Estimates for ideal, clean interfaces

compound, functional, remark, work of separation W_sep [J m⁻²]
tetragonal PaAs2(001)/orthorhombic ZnAs(010) stack, ML-estimated r2SCAN+rVV10, this method failed a lab check: work of separation, 0.9
cubic NiMnSb(111)/hexagonal Sc5Ge3(0001) stack, ML-estimated r2SCAN+rVV10, -, 2.65
P63/mmc GaS(0001) on F-43m GaSb(100), ML-estimated r2SCAN+rVV10, -, 0.22
TiSi(001) covered by Pt3Sn(111), ML-estimated r2SCAN+rVV10, "this method has passed no lab check, and failed one on pairs that react", 3.54
NaTaO3(120) covered by AgMg(110), ML-estimated r2SCAN+rVV10, this method failed a lab check: a work of adhesion's change between two substrates, 0.73
full-Heusler Co2FeAl(110)/β-Mn-type Mo3Al2C(110) stack, ML-estimated r2SCAN+rVV10, -, 3.8
Im-3m K(110) on P63/mmc V2AlC(10-10), ML-estimated r2SCAN+rVV10, -, 0.82
Pm-3m SrTl(100) on R-3m AgScO2(01-12), ML-estimated r2SCAN+rVV10, this method failed a lab check: work of separation, 1.48